Estimated by a model fitted to DFT

Formula; Method; Remark; W_sep [J/m²]
tetragonal Sn(100) deposited on hexagonal Ti(10-10); estimated r²SCAN+rVV10; -; 3.14
P4/mmm MnAl(001) on P4/nmm SrTiN2(001); estimated r²SCAN+rVV10; this method failed a lab check: work of separation; 1.67
tetragonal Sn(100) deposited on hexagonal Ti2AlC(0001); estimated r²SCAN+rVV10; -; 3.36
face-centered cubic Rh(111) deposited on trigonal SrMg2Sb2(0001); estimated r²SCAN+rVV10; this method failed a lab check: work of separation; 2.29
orthorhombic SrSn(010) deposited on Nowotny–Juza LiZnN(110); estimated r²SCAN+rVV10; this method failed a lab check: work of separation; 1.11
CsCl-type VTc(110) deposited on FeB-type ZrGe(010); estimated r²SCAN+rVV10; -; 4
hexagonal NiSb(10-10) deposited on AlB2-type ThNi2(0001); estimated r²SCAN+rVV10; -; 3
antiferroelectric PbZrO3(100) deposited on tetragonal AgInS2(110); estimated r²SCAN+rVV10; -; 0.74
Pm-3m TmMg(110) on Fm-3m YH2(111); estimated r²SCAN+rVV10; -; 1.57
Be(0001) on SrO-ended SrTiO3(001) (cubic perovskite structure); estimated r²SCAN+rVV10; this method failed a lab check: a work of adhesion's change between two substrates; 1.04
tetragonal Sr2Nb5O9(001) deposited on NaCl-type ThSe(100); estimated r²SCAN+rVV10; -; 2.1
Fm-3m LaSb(100) on I4/mmm MoSi2(101); estimated r²SCAN+rVV10; -; 1.62
Pnma FeB(210) on I-43d Y2C3(100); estimated r²SCAN+rVV10; -; 2.36
P41212 SiO2(001) on Fd-3m Gd2Ti2O7(100); estimated r²SCAN+rVV10; -; 1.97
Cc Cu2SiS3(010) on I-42m Cu2HgSiTe4(001); estimated r²SCAN+rVV10; -; 0.37
P4/nmm Bi2OS2(001) on P63/mmc Al5C3N(0001); estimated r²SCAN+rVV10; -; 0.53
Pmmn Ag3Sn(100) on P63/mmc MoSe2(0001); estimated r²SCAN+rVV10; this method failed a lab check: work of separation; 0.52
CoAl(110)/ReO3(110) interface; estimated r²SCAN+rVV10; this method has passed no lab check, and failed one on pairs that react; 1.26
P21 HfZrO4(10-2) [ferroelectric hafnia (210)] on Pna21 CdP2(100); estimated r²SCAN+rVV10; -; 1.17
P63/mmc La(0001) on Pnma LaFeO3(110); estimated r²SCAN+rVV10; this method failed a lab check: work of separation; 2.26
tetragonal Nb5Te4(100) deposited on rhombohedral BiAlO3(11-20); estimated r²SCAN+rVV10; this method failed a lab check: work of separation; 0.82
body-centered cubic V(110) deposited on orthorhombic AuSn4(010); estimated r²SCAN+rVV10; -; 2.89
cubic TiW(111) [bcc (111)] deposited on cubic YbHg(111); estimated r²SCAN+rVV10; -; 2.4
palmierite-type Sr3V2O8(0001) deposited on monoclinic SrGa4O7(100); estimated r²SCAN+rVV10; -; 2.03
Ti(0001)/CaMoO4(001) interface; estimated r²SCAN+rVV10; this method failed a lab check: a work of adhesion's change between two substrates; 3.2
monoclinic Ni3Sn4(100) deposited on hexagonal NiSb(10-10); estimated r²SCAN+rVV10; -; 2.48
cubic LaZn(110) deposited on cubic LuMg(111); estimated r²SCAN+rVV10; -; 1.87
cubic VN(100) deposited on tetragonal CoSn2(101); estimated r²SCAN+rVV10; -; 0.96
Mg(0001) on Mo-ended Mo3Si(110) (A15 structure); estimated r²SCAN+rVV10; this method has passed no lab check, and failed one on pairs that react; 2.62
hexagonal WB2(0001) deposited on hexagonal SrIn2P2(0001); estimated r²SCAN+rVV10; this method failed a lab check: work of separation; 2.65
Cmcm Nb2B3(010) on P-3m1 Ta2C(01-11); estimated r²SCAN+rVV10; -; 4.65
Fm-3m Ac(100) on Pm-3m ScF3(110); estimated r²SCAN+rVV10; this method failed a lab check: work of separation; 0.78